Rough figures, taken from calculations and perturbed at random

Calculations on the 1NN complex of the O_i defect with a single Al atom replacing Si in 4H-SiC with approximate HSE06 yield a thermodynamic +1/0 level above the valence band of 0.17 eV. Calculations on niobium replacing a hafnium atom beside indium substituting for hafnium in monoclinic HfO2 with approximate HSE06 yield a location of ε(-1/-2) above the valence band edge of 5.25 eV.